Learned estimates of DFT results for possibly hypothetical materials (not calculations)

When a CuAu-I-type MnPt(001) contact on columbite-type MgNb₂O₆(100) is calculated with ML-r²SCAN+rVV10 with HSE06 band edges (remark: this method failed a lab check), the hole barrier is 4.22 eV.